# Estimates from a network trained on simulations (not first-principles results)

We ran ML-r2SCAN meta-GGA on Sr<sub>3</sub>MgIn<sub>2</sub> (space group R-3m) and found that its enthalpy of formation is -0.37 eV atom⁻¹. We ran ML-r2SCAN meta-GGA on Nb12ZnCoRu10 (space group P4/mmm) and found that its enthalpy of formation is -0.26 eV atom⁻¹.